# ML estimates (not calculations)

ML-r2SCAN+rVV10 gives CsRbTh₂Ag₂Te₆ (space group #10) a hole mass of 0.77 m_e.

ML-DFT (r2SCAN) predicts that Li solute in Ta at 450 K has a free energy of segregation to grain boundaries of -0.88 eV.

ML-DD-RSH-CAM gives a Sn_Ga center in AgGaSiS₄ (space group #82) (remark: further charges may be stable) a transition level above valence band (+1/0) of 2.60 eV.

ML-r2SCAN+rVV10 gives a TiAl(101) coating on TiSi₂(001) (C49 type) (remark: this method failed a lab check) a work of separation of 3.46 J/m².

an ML model of a dielectric-dependent hybrid + SOC predicts that Sr0.5Pb0.5SnO3/KTaO3 on Ba0.5Pb0.5TiO3(001) (remark: this method failed a lab check) has a hole barrier from the first layer into the second of 0.67 eV.

ML-r2SCAN with HSE06 band edges predicts that interstitial Co in Zr3O3N2 (space group Cm) (in the growth that favours it most) (remark: further charges may be stable) has a formation energy with Fermi level in mid gap of 2.01 eV.

ML-DFT (r2SCAN) gives a (121)-oriented KLiO surface (space group #62) (from the bulk band edges) an ionization energy of 3.31 eV.

ML-r2SCAN+rVV10 predicts that a (201̄)-oriented Am₅Se₅S₃ surface (space group #4) has a work function of 5.22 eV.

ML-r2SCAN+rVV10 gives a Sb(0001) coating on CuAl2-structured Ni₂B(101) (remark: this method failed a lab check) a work of separation of 2.01 J/m².

ML-DFT (r2SCAN) predicts that the amorphous SiO₂/HfO₂ interface modified by an oxide layer of 75 at.% Li and 25 at.% Te on a cation basis (remark: a learned potential made the glass; this method failed a lab check; the HfO2 is largely crystalline) has a threshold shift of -0.940 V.

ML-r2SCAN+rVV10 gives a (010)-oriented BaSrY₂S₅ surface (space group #58) (from the bulk band edges) an ionization energy of 4.84 eV.

ML-DFT (r2SCAN) predicts that a (111)-oriented NbCo₂ surface (space group #123) has a work function of 4.29 eV.

an ML model of a dielectric-dependent hybrid + SOC predicts that β-Al₁.₅Ga₀.₅O₃/β-Al₁.₂₅In₀.₂₅Ga₀.₅O₃ grown on β-Al₀.₂₅In₀.₂₅Ga₁.₅O₃(2̄01) (remark: this method failed a lab check) has a hole barrier from the first layer into the second of -0.20 eV.

ML-r2SCAN+rVV10 gives ReSe6I2 (space group P-1) a shear modulus of 9.6 GPa.

ML-DFT (r2SCAN) predicts that Cu2Zn2O3 (space group R-3m) has a mean electron mass of 0.44 m_e.

ML-hybrid DFT (HSE06) predicts that Y₂GaCo₂ (space group #71) has a predicted band gap of 0.00 eV.

ML-r2SCAN+rVV10 predicts that the (100) surface of CsSbSe3 (space group Pm-3m) has a surface energy of 0.24 J/m2.

ML-DFT (r2SCAN) predicts that AgCd(SO4)2 (space group C2/m) (remark: without LO-TO splitting) has a top optical phonon of 1211 cm-1.

ML-DFT (r2SCAN) predicts that a (130)-oriented SrAl₂O₄ surface (space group #63) has an ionization energy of 4.61 eV.

ML-RPBE gives the (101) surface of LaSnTe (space group I4/mmm) an adsorption energy of OH by RPBE of -0.92 eV.

ML-r2SCAN+rVV10 gives Mg(0001) [P6₃/mmc] on a MoSe₂(0001) [P6₃/mmc] substrate, coincidence cell 2 (remark: this method failed a lab check) a work of separation of 0.46 J/m².

ML-r2SCAN with HSE06 band edges gives a Ti_Hf center in HfO₂ (space group #29) (remark: further charges may be stable) a transition level above valence band (+1/0) of 0.72 eV.

ML-DFT (r2SCAN) predicts that Zn8Ga2O11 (space group P-3m1) has an energy of formation of -1.66 eV/atom.

ML-r2SCAN on a learned potential's paths gives Hf interstitial migration in HfPdSn (space group #216) (path: the easiest) a migration barrier of 2.42 eV.

ML-r2SCAN+rVV10 predicts that K2USnS4 (space group P2/m) has a mean electron mass of 7.0 m_e.

ML-DFT (r2SCAN) predicts that the (100) surface of CeAlSi3 (space group I4mm) has a work function of 3.93 eV.

ML-r2SCAN+rVV10 with HSE06 band edges gives Ca(100) [Fm3̄m] on top of NaInS₂(101̄4) [R3̄m] (remark: this method failed a lab check) an electron barrier of 0.05 eV.

ML-DFT (r2SCAN) predicts that Se solute in Cu at 850 K has a free energy of segregation to grain boundaries of -0.78 eV.

ML-r2SCAN+rVV10 predicts that amorphous Ge9As14Te77 (remark: a learned potential made the glass) has a formation energy of 0.11 eV/atom.

ML-DFT-PBEsol gives Cs₂Pd₃O₄ (space group #127) a bulk modulus of 49.2 GPa.

ML-r2SCAN+rVV10 with HSE06 band edges gives a Pb(001) coating on rutile-structured SnO₂(100) an electron barrier of -0.71 eV.

ML-r2SCAN+rVV10 with HSE06 band edges predicts that ZrO₂(111̄) [P2₁/c]/SnF₂(101) [P4₂/mnm] has a valence offset (film less substrate) of -1.49 eV.